Estimated by a model fitted to DFT

When Cmcm Hf3AlN(001) on P-62m Pd2Ge(11-21) is calculated with ML-estimated r²SCAN+rVV10, the work of separation (WoS) is 3.5 J m⁻².
When R3̄m RbLuSe₂ (112̄0) with a R3̄m Sr₂NI (0001) overlayer is calculated with ML-estimated r²SCAN+rVV10, the work of separation (WoS) is 0.3 J m⁻².
When Pm-3m TaIr3(100) on Pm-3m MgPd(100) is calculated with ML-estimated r²SCAN+rVV10, the work of separation (WoS) is 4.4 J m⁻².
When P3₁21 AlAsO₄ (0001) with a P6₃/mmc V₂AlC (0001) overlayer is calculated with ML-estimated r²SCAN+rVV10 (remark: this method failed a lab check: work of separation), the work of separation (WoS) is 3.4 J m⁻².
We ran ML-estimated r²SCAN+rVV10 on I41/amd MoB(001) on P63/mmc Nb2AlC(0001) and found that its work of separation (WoS) is 5.7 J m⁻².
We ran ML-estimated r²SCAN+rVV10 on P63/mcm Hf5Ge3(10-10) on P4/nmm BiOI(001) (remark: this method failed a lab check: work of separation) and found that its work of separation (WoS) is 1.1 J m⁻².
We ran ML-estimated r²SCAN+rVV10 on Pd(001) on Mo5Si3(101) (W5Si3 structure) (remark: this method has passed no lab check, and failed one on pairs that react) and found that its interfacial cleavage energy is 4.3 J m⁻².
We ran ML-estimated r²SCAN+rVV10 on Fd3̄m Si (100) with a Pm3̄m NdHg (111) overlayer (remark: this method failed a lab check: work of separation) and found that its work of separation (WoS) is 2.5 J m⁻².
We ran ML-estimated r²SCAN+rVV10 on Fm3̄m NaBr (100) with a R3̄m Ba₃As₂O₈ (0001) overlayer and found that its work of separation (WoS) is 0.3 J m⁻².
We ran ML-estimated r²SCAN+rVV10 on P63/mmc Ru(0001) on F-43m AlAs(111)A (remark: this method failed a lab check: work of separation) and found that its work of separation (WoS) is 2.5 J m⁻².
When Pd(001) on Ti2N(101) (anti-rutile structure) is calculated with ML-estimated r²SCAN+rVV10 (remark: this method has passed no lab check, and failed one on pairs that react), the interfacial cleavage energy is 4.1 J m⁻².
We ran ML-estimated r²SCAN+rVV10 on R32 Ni₃S₂ (101̄1) with a Pnnm NiSb₂ (010) overlayer and found that its work of separation (WoS) is 1.2 J m⁻².
When P6₃mc CdSe (112̄0) with a P6₃mc CdS (112̄0) overlayer is calculated with ML-estimated r²SCAN+rVV10, the work of separation (WoS) is 0.9 J m⁻².
When P3̄m1 SnSe₂ (0001) with an I4₁/a SrZnF₄ (101) overlayer is calculated with ML-estimated r²SCAN+rVV10, the work of separation (WoS) is 0.3 J m⁻².
When Fm3̄m Th (110) with a P6/mmm NbB₂ (101̄1) overlayer is calculated with ML-estimated r²SCAN+rVV10, the work of separation (WoS) is 3 J m⁻².
We ran ML-estimated r²SCAN+rVV10 on Pna2₁ CdP₂ (110) with a Fd3̄m ZrMo₂ (110) overlayer (remark: this method failed a lab check: work of separation) and found that its work of separation (WoS) is 3.2 J m⁻².
When Pm-3n Mo3Ge(100) on I4/mmm ZrH2(101) is calculated with ML-estimated r²SCAN+rVV10, the work of separation (WoS) is 2.7 J m⁻².
We ran ML-estimated r²SCAN+rVV10 on Fdd2 PdF₄ (100) with a Pnma NdRhO₃ (011) overlayer and found that its work of separation (WoS) is 3.4 J m⁻².
When Im-3m V(110) on P-421m BaSe3(100) is calculated with ML-estimated r²SCAN+rVV10 (remark: this method failed a lab check: work of separation), the work of separation (WoS) is 3.6 J m⁻².
We ran ML-estimated r²SCAN+rVV10 on I4/m Zr₅Te₄ (110) with an Ibam Ti₆Ge₅ (010) overlayer and found that its work of separation (WoS) is 1.5 J m⁻².
We ran ML-estimated r²SCAN+rVV10 on P6/mmm ThNi₂ (101̄1) with a Fm3̄m ScSb (100) overlayer and found that its work of separation (WoS) is 1.8 J m⁻².
When P42/nmc HfO2(101) on I-42m Ag2BaGeS4(110) is calculated with ML-estimated r²SCAN+rVV10, the work of separation (WoS) is 0.6 J m⁻².
We ran ML-estimated r²SCAN+rVV10 on W (110) deposited on Si-ended W₅Si₃ (110) (remark: this method has passed no lab check, and failed one on pairs that react) and found that its interfacial cleavage energy is 4.2 J m⁻².
When Pm3̄m MgPd (111) with a Fd3̄m YRh₂ (111) overlayer is calculated with ML-estimated r²SCAN+rVV10, the work of separation (WoS) is 2.7 J m⁻².
We ran ML-estimated r²SCAN+rVV10 on Pm3̄n W (110) with a Pbcn V₂C (110) overlayer and found that its work of separation (WoS) is 6.9 J m⁻².
We ran ML-estimated r²SCAN+rVV10 on P6̄m2 MoP (101̄1) with a P4/mbm Mo₃B₂ (110) overlayer and found that its work of separation (WoS) is 5.3 J m⁻².
When C2/m BaBiO₃ (001) with a P6₃/mmc NbSe₂ (0001) overlayer is calculated with ML-estimated r²SCAN+rVV10 (remark: this method failed a lab check: work of separation), the work of separation (WoS) is 0.4 J m⁻².
When I4̄2d CuGaSe₂ (110) with a Fddd Sc₂Se₃ (001) overlayer is calculated with ML-estimated r²SCAN+rVV10, the work of separation (WoS) is 1 J m⁻².
When Fd3̄m LaRh₂ (111) with a Fm3̄m CoSi₂ (110) overlayer is calculated with ML-estimated r²SCAN+rVV10, the work of separation (WoS) is 3.1 J m⁻².
When R-3m BaTiF6(11-20) on Pmmm KAuO2(001) is calculated with ML-estimated r²SCAN+rVV10, the work of separation (WoS) is 0.3 J m⁻².
When Pnma CoB (110) with a Pm3̄m VIr₃ (100) overlayer is calculated with ML-estimated r²SCAN+rVV10, the work of separation (WoS) is 6 J m⁻².
We ran ML-estimated r²SCAN+rVV10 on P2/c GdTaO₄ (001) with a P6₃/mmc Tm (101̄0) overlayer (remark: this method failed a lab check: work of separation) and found that its work of separation (WoS) is 2.2 J m⁻².